Machine-learning estimates.

When MnI2F (space group Pnna) is calculated with ML-HSE06, the estimated band gap is 0.00 eV.
When YAlMo2S6 (space group R3) is calculated with ML-HSE06+D3, the estimated band gap is 1.84 eV.
When Na2VO2(AsO4) (space group P21/c) is calculated with ML-HSE06, the estimated band gap is 4.96 eV.
We ran ML-HSE06 on BeAlAsPo (space group R3m) and found that its estimated band gap is 1.61 eV.
When Cs2ScZrO3N (space group P-1) is calculated with ML-HSE06, the estimated band gap is 3.82 eV.
We ran ML-HSE06 on K2Pr4O2Cl9 (space group P21/m) (remark: 4f levels left out) and found that its estimated band gap is 1.17 eV.
When CdIn2F8 (space group P-421c) is calculated with ML-HSE06, the estimated band gap is 5.50 eV.
When BaAgB3S6 (space group P-1) is calculated with ML-GW (G0W0 from HSE06), the estimated band gap is 4.16 eV.
We ran ML-HSE06 on SrGeV2O8 (space group P-3) and found that its estimated band gap is 4.80 eV.
We ran ML-HSE06 on ordered Rb2.5Na0.5As (space group P63/mmc) and found that its estimated band gap is 0.37 eV.
We ran ML-HSE06 on PaB17H17S (space group P63/mmc) and found that its estimated band gap is 1.27 eV.
When KTlPdF4 (space group Pmmm) is calculated with ML-HSE06, the estimated band gap is 3.04 eV.